Estimates from a network trained on simulations for possibly hypothetical materials (not first-principles results).

Y2CoSnO6 (P-4m2, #115)
functional: ML-r²SCAN+U+rVV10
estimated Eg: 2.8 eV